- amorphous Al49La39Si12 oxide: an ML model of a learned potential ρ_mass 4.39 g/cm^3
- In0.1875Al0.8125Sb/Si0.84375Ge0.15625 on GaSb(001): ML-HSE06+SOC (remark: this method failed a lab check) conduction-band offset (Si0.84375Ge0.15625 minus In0.1875Al0.8125Sb) -1.27 eV
- AuCu on Si(110), with segregated Y: ML-r2SCAN with HSE06 band edges (remark: this method failed a lab check) Ec − EF at the interface 0.52 eV
- LaIr3Si2 (C2/m, No. 12), (11-3) surface: ML-DFT (r2SCAN) surface formation energy 1.77 J m-2
- Ru(0001)/V2O5(001): ML-r2SCAN+rVV10 with HSE06 band edges Ec − EF at the interface 0.48 eV
- ordered Ag2HgSiTe0.125Se3S0.875 (Cm, No. 8): ML-r2SCANh E_form -0.37 eV per atom
- CdN2 (P43212), (110) surface: ML-DFT (r2SCAN) surface formation energy 0.52 J m-2
- interface between Ti3Sb and amorphous Al2O3: ML-DFT (r2SCAN) (remark: a learned potential made the glass) rigid work of separation 1.37 J m-2
- a-W0.5Mo0.35Zr0.15: ML-DFT (r2SCAN) (remark: a learned potential made the glass; the modulus is about 15% above a fully relaxed glass's) Young's modulus E 163 GPa
- K2PbBi2O6 (C2/m, No. 12), (010) surface: ML-r2SCAN+rVV10 valence band maximum below the vacuum level 4.48 eV
- BaBi2O (Pmmm, No. 47): ML-DFT (r2SCAN) estimated E_gap 0.00 eV
- Ti3Au4C2 (P-3m1, No. 164): ML-DFT (r2SCAN) bare plasma frequency ωpl 3.77 eV